Surrogate-model predictions

Q: What does surrogate r²SCAN+rVV10 give for Rb2O(111) covered by cubic CuI(110)?
A: The interface separation energy is 0.3 J/m2.

Q: What does surrogate r²SCAN+rVV10 give for Pnma CaTiO3(100) on C2/m Y2Si2O7(110)?
A: The interface separation energy is 1 J/m2.

Task: estimate the surrogate r²SCAN+rVV10 result for CuAl(001) covered by CoGa(110).
Answer: interface separation energy 2.8 J/m2

Task: estimate the surrogate r²SCAN+rVV10 result for P63/mmc Lu(0001) on Pm-3m Cu3Au(111).
Answer: interface separation energy 3.5 J/m2

Q: What does surrogate r²SCAN+rVV10 give for SnO2(101) covered by SrMg2Sb2(10-11)?
A: The interface separation energy is 1.4 J/m2.

Q: What does surrogate r²SCAN+rVV10 give for P4/mmm FeNi(100) on I4/mcm KN3(112) (remark: this method failed a lab check: work of separation)?
A: The interface separation energy is 0.6 J/m2.

Q: What does surrogate r²SCAN+rVV10 give for I4/mcm Ta5Si3(101) on P63mc GaN(11-20) (remark: this method failed a lab check: work of separation)?
A: The interface separation energy is 2.9 J/m2.

Q: What does surrogate r²SCAN+rVV10 give for Fd-3m Fe3O4(111) on Pn-3m Cu2O(111) (remark: this method failed a lab check: work of separation)?
A: The interface separation energy is 1.9 J/m2.

Task: estimate the surrogate r²SCAN+rVV10 result for Pm-3m TmIn3(100) on I-4 ZnGa2S4(100) (remark: this method failed a lab check: work of separation).
Answer: interface separation energy 1.2 J/m2

Q: What does surrogate r²SCAN+rVV10 give for Ge2ON2(100) covered by Pt3Si(10-1) (remark: this method failed a lab check: work of separation)?
A: The interface separation energy is 2.5 J/m2.

Task: estimate the surrogate r²SCAN+rVV10 result for CoAl(110) covered by TiTc(100).
Answer: interface separation energy 4.2 J/m2

Task: estimate the surrogate r²SCAN+rVV10 result for P63/mmc Pr(0001) on R-3m Bi4Se3(0001).
Answer: interface separation energy 2.1 J/m2